Rough figures, taken from calculations and perturbed at random.

Density functional theory with approximate DFT-HSE06 puts the complex binding energy (positive if bound) for (Sb(Si)-V(Si))⁺¹ from Sb(Si)⁺¹ + V(Si)⁰ for the vacancy-Sb pair (V(Si)–Sb(Si)) in zinc-blende Si0.5Ge0.5 (ordered alloy phase) (remark: Sb_Si–v_Si(+1) can rearrange into a lower defect; Sb_Si–v_Si can rearrange into a lower defect) at about 1.1 eV.
Here the complex binding energy (positive if bound) for (P(Si)-H(i))⁺² from P(Si)⁺¹ + H(i)⁺¹ for the H-P pair (H(i)–P(Si)) in tetragonal ZrSiO4 (zirconium orthosilicate) (I4_1/amd) is given by approximate DFT-r2SCAN as about -0.18 eV.
If approximate DFT-HSE06 is used for the vacancy-O pair (V(W)–O(S)) in 2H-tungsten disulphide (P6_3/mmc) (remark: O_S–v_W(-3) may not be converged; v_W(-3) may not be converged), the resulting complex binding energy (positive if bound) for Fermi level at the conduction band minimum is about 0.83 eV.
At the approximate DFT-HSE06 level, the complex binding energy (positive if bound) for (Ca(Ga)-Li(Ga))⁻¹ from Ca(Ga)⁻¹ + Li(Ga)⁰ for Ca on Ga's site next to Li on Ga's site in beta-Ga2O3 (C2/m) is 0.58 eV.
The approximate DFT-HSE06 result for the complex binding energy (positive if bound) for Fermi level at the host's own trapped hole's level of Mg on Ga's site next to interstitial Ga in β-Ga2O3 (C2/m) is about 1.15 eV.
As for Mg on Al's site next to interstitial Cu in α-Al2O3 (R-3c) (remark: Mg_Al–Cu_i can rearrange into a lower defect), the complex binding energy (positive if bound) for Fermi level in the middle of the gap with approximate DFT-HSE06 comes out at about 0.91 eV.
Approximate DFT-r2SCAN | the Ga-Al pair (Ga(i)–Al(Ga)) in β-gallia | complex binding energy (positive if bound) for (Al(Ga)-Ga(i))⁺³ from Al(Ga)⁰ + Ga(i)⁺³ | about 0.1 eV
Turning to Sr on Hf's site next to Ti on Hf's site in HfZrO4 (Pc, an ordered alloy), the approximate DFT-HSE06 complex binding energy (positive if bound) for Fermi level at the conduction band minimum amounts to about -1.09 eV.
Applied to the vacancy-Zr pair (V(O)–Zr(Y)) in cubic yttrium(III) oxide (Ia-3), approximate DFT-HSE06 gives the complex binding energy (positive if bound) for Fermi level at the conduction band minimum as 0.3 eV.
For the vacancy-Ti pair (V(O)–Ti(Hf)) in orthorhombic HfO2 (hafnium dioxide) (Pca2_1), the approximate DFT-HSE06 complex binding energy (positive if bound) for (Ti(Hf)-V(O))⁻² from Ti(Hf)⁻² + V(O)⁰ is about 0.31 eV.
The complex binding energy (positive if bound) for Fermi level at the conduction band minimum that approximate DFT-HSE06 assigns to the H-W pair (H(i)–W(In)) in bixbyite indium sesquioxide is -0.53 eV.
For the Sc-Ca pair (Sc(Al)–Ca(Al)) in AlN (aluminum nitride), the complex binding energy (positive if bound) for (Ca(Al)-Sc(Al))⁺¹ from Ca(Al)⁺¹ + Sc(Al)⁰ expected from approximate DFT-r2SCAN is -0.16 eV.
